Surrogate-model predictions

compound, case, method, result
bixbyite In2O3, "complex of Hf at an In site and an extra, interstitial Be atom", surrogate HSE06, equilibrium binding energy at the host's own trapped hole's level -0.73 eV
β-Si3N4, substitutional C on the N site with one C atom in place of a host N atom as its nearest neighbour, ML-HSE06, binding energy (Fermi level at the conduction band's bottom) -0.66 eV